Machine-learning estimates for real and hypothetical materials (not calculations):

ML-r2SCAN+rVV10 gives the Cr(110)–ML HfSe2 interface a unrelaxed work of separation of 1.9 J/m². ML-r2SCAN+rVV10 gives the Nb2CS2–ML SnSe2 interface a unrelaxed work of separation of 0.3 J/m². ML-r2SCAN+rVV10 gives monolayer SnSe on As(01-12) a unrelaxed work of separation of 0.4 J/m². ML-r2SCAN+rVV10 gives the NiSi2(111)–ML MoSe2 interface a unrelaxed work of separation of 0.4 J/m². ML-r2SCAN+rVV10 gives monolayer WS2 on PtTe2 a unrelaxed work of separation of 0.3 J/m². ML-r2SCAN+rVV10 predicts that monolayer ZrSe3 on Al(111) has a unrelaxed work of separation of 1.0 J/m². ML-r2SCAN+rVV10 gives the Au(100)–ML PbI2 interface a unrelaxed work of separation of 0.4 J/m². ML-r2SCAN+rVV10 predicts that the TiC(100)–ML InSe interface has a unrelaxed work of separation of 0.4 J/m². ML-r2SCAN+rVV10 predicts that the ZrSiS–ML HfS2 interface has a unrelaxed work of separation of 0.3 J/m². ML-r2SCAN+rVV10 predicts that the TiSe2–ML BiOCl interface has a unrelaxed work of separation of 0.2 J/m². ML-r2SCAN+rVV10 gives the Mo(111)–ML PtS2 interface a unrelaxed work of separation of 4.4 J/m². ML-r2SCAN+rVV10 predicts that the Cu3Au(111)–ML GaSe interface has a unrelaxed work of separation of 0.6 J/m². ML-r2SCAN+rVV10 gives monolayer Sb2Te3 on Sb(0001) a unrelaxed work of separation of 0.3 J/m². ML-r2SCAN+rVV10 predicts that the Ir(100)–ML HfS2 interface has a unrelaxed work of separation of 2.0 J/m². ML-r2SCAN+rVV10 predicts that the NbS2–ML BiOI interface has a unrelaxed work of separation of 0.3 J/m². ML-r2SCAN+rVV10 gives the TaN(110)–ML α-In2Se3 (tetrahedral In down) interface a unrelaxed work of separation of 4.7 J/m². ML-r2SCAN+rVV10 predicts that the RuO2(110)–ML MoS2 interface has a unrelaxed work of separation of 0.4 J/m². ML-r2SCAN+rVV10 gives the Pt(110)–ML h-BN interface a unrelaxed work of separation of 0.7 J/m². ML-r2SCAN+rVV10 gives the Tl(0001)–ML SnSe2 interface a unrelaxed work of separation of 0.7 J/m². ML-r2SCAN+rVV10 predicts that the As(01-12)–ML α-In2Se3 (octahedral In down) interface has a unrelaxed work of separation of 0.4 J/m². ML-r2SCAN+rVV10 predicts that the Ga(010)–ML α-In2Se3 (tetrahedral In down) interface has a unrelaxed work of separation of 0.5 J/m². ML-r2SCAN+rVV10 predicts that the Sb(01-12)–ML MoS2 interface has a unrelaxed work of separation of 0.4 J/m². ML-r2SCAN+rVV10 gives the Ag(111)–ML PdS2 interface a unrelaxed work of separation of 0.8 J/m². ML-r2SCAN+rVV10 gives monolayer WSe2 on VS2 a unrelaxed work of separation of 0.3 J/m². ML-r2SCAN+rVV10 predicts that the 1T-TaSe2–ML arsenene interface has a unrelaxed work of separation of 0.3 J/m². ML-r2SCAN+rVV10 predicts that monolayer MoS2 on As(0001) has a unrelaxed work of separation of 0.3 J/m². ML-r2SCAN+rVV10 gives the Cr(110)–ML Bi2Se3 interface a unrelaxed work of separation of 5.0 J/m². ML-r2SCAN+rVV10 predicts that the HfN(100)–ML ZrNCl interface has a unrelaxed work of separation of 1.5 J/m². ML-r2SCAN+rVV10 predicts that the NbS2–ML MoS2 interface has a unrelaxed work of separation of 0.3 J/m². ML-r2SCAN+rVV10 gives the Ti(11-20)–ML SnO interface a unrelaxed work of separation of 3.0 J/m². ML-r2SCAN+rVV10 gives monolayer MoTe2 on PdTe2 a unrelaxed work of separation of 0.3 J/m². ML-r2SCAN+rVV10 predicts that monolayer SnS2 on TaC(100) has a unrelaxed work of separation of 1.3 J/m².